Estimates for ideal, clean interfaces

With estimated r²SCAN+rVV10, we obtain for the interface between V(110) and Ta-terminated tungsten carbide-structured TaN(0001) (remark: this method has passed no lab check, and failed one on pairs that react) a reversible work per unit area to separate the interface into two free surfaces of 5.71 J/m^2.
With estimated r²SCAN+rVV10, we obtain for cubic Ag2O(110)/cubic SiGe(110) a work per unit area to separate the interface into two free surfaces of 2.72 J/m^2.
With estimated r²SCAN+rVV10, we obtain for B1 NdS(100)/hexagonal NbSi2(0001) a work per unit area to separate the interface into two free surfaces of 1.87 J/m^2.
With estimated r²SCAN+rVV10, we obtain for hexagonal Ru(0001)/tetragonal Co2B(110) a work per unit area to separate the interface into two free surfaces of 4.92 J/m^2.
With estimated r²SCAN+rVV10, we obtain for the interface between Pb(001) and W-terminated W2B(001) (remark: this method has passed no lab check, and failed one on pairs that react) a reversible work per unit area to separate the interface into two free surfaces of 2.22 J/m^2.
Calculations on R-3 CaSnO3(0001) on P-6m2 GaSe(0001) with estimated r²SCAN+rVV10 yield a work per unit area to separate the interface into two free surfaces of 0.32 J/m^2.
Calculations on cubic Ni3Ge(110)/monoclinic As2Se3(010) with estimated r²SCAN+rVV10 (remark: this method failed a lab check: work of separation) yield a work per unit area to separate the interface into two free surfaces of 2.19 J/m^2.
Calculations on monoclinic Nb6C5(110)/orthorhombic Cu3Ge(001) with estimated r²SCAN+rVV10 yield a work per unit area to separate the interface into two free surfaces of 2.87 J/m^2.
With estimated r²SCAN+rVV10, we obtain for Pm-3m TaIr3(100) on Im-3m Ir3Ge7(100) a work per unit area to separate the interface into two free surfaces of 4.28 J/m^2.
With estimated r²SCAN+rVV10, we obtain for tetragonal Nb21S8(100)/rhombohedral CdCl2(0001) (remark: this method failed a lab check: work of separation) a work per unit area to separate the interface into two free surfaces of 0.51 J/m^2.
Calculations on rhombohedral AlF3(01-12)/rhombohedral KNdTe2(10-14) with estimated r²SCAN+rVV10 yield a work per unit area to separate the interface into two free surfaces of 0.69 J/m^2.
Calculations on Cu3Au-type VIr3(100)/3C-Ag(110) with estimated r²SCAN+rVV10 yield a work per unit area to separate the interface into two free surfaces of 3.24 J/m^2.